ML-r2SCAN+rVV10 gives C7H8N2O3S (P-1, no. 2) a hole mass of 7.6 m_e. ML-r2SCAN+rVV10 gives RbNaZrCl6 (P312, no. 149) a hole mass of 16.0 m_e. ML-r2SCAN+rVV10 gives Sr8N4Cl3F (R-3m, no. 166) a hole mass of 14.5 m_e. ML-r2SCAN+rVV10 predicts that Ba4CaCl10 (R-3m) has a hole mass of 2.48 m_e. ML-DFT-r2SCAN predicts that AlHfBO5 (P-1, no. 2) has a hole mass of 2.62 m_e. ML-DFT-r2SCAN predicts that Ca2YSbO6 (P21/c, no. 14) has a hole mass of 4.5 m_e. ML-DFT-r2SCAN gives BaZn2Al2N4 (P4/m, no. 83) a hole mass of 1.13 m_e. ML-r2SCAN+rVV10, averaged at 300 K predicts that BaY2Te4 (Pnma, no. 62) has a mean hole mass of 0.54 mₑ. ML-r2SCAN+U gives NaMo2(PSe4)3 (C2, no. 5) a hole mass of 3.6 m_e. ML-r2SCAN+rVV10 gives TlSeO2Cl (P21, no. 4) a hole mass of 2.06 m_e. ML-r2SCAN+rVV10 gives Na3SrRh2I2Br9 (P3m1, no. 156) a hole mass of 3.6 m_e. ML-r2SCAN+rVV10 predicts that C12H24ICaO6 (R-3, no. 148) has a hole mass of 16.7 m_e. ML-DFT-r2SCAN gives CeHg2(SeO3)2Cl2 (P21, no. 4) a hole mass of 4.5 m_e. ML-DFT-r2SCAN predicts that RbLiHgO2 (I-4m2, no. 119) has a hole mass of 2.51 m_e. ML-r2SCAN+rVV10 predicts that HgB4As4S (I-4, no. 82) has a hole mass of 0.45 m_e. ML-DFT-r2SCAN predicts that RuSe2 (Pnnm, no. 58) has a hole mass of 0.69 m_e. ML-DFT-r2SCAN predicts that NpCd3As3 (R-3, no. 148) has a hole mass of 0.41 m_e. ML-r2SCAN+U gives Gd3MoO7 (Pnma) a hole mass of 4.7 m_e. ML-DFT-r2SCAN predicts that Ca4P6N12O (I-43m, no. 217) has a hole mass of 2.90 m_e. ML-r2SCAN+rVV10 gives K2Na4YBiCl12 (P21) a hole mass of 9.6 m_e. ML-r2SCAN+rVV10 predicts that C30H22N4O8 (P-1, no. 2) has a hole mass of 9.1 m_e. ML-r2SCAN+U gives Sr3Fe4V6O24 (P-1) a hole mass of 14.6 m_e. ML-r2SCAN+rVV10 gives Tl2BaNb2O7 (C2/m) a hole mass of 1.12 m_e. ML-DFT-r2SCAN predicts that Zr8PoTe7H16 (P321, no. 150) has a hole mass of 0.60 m_e.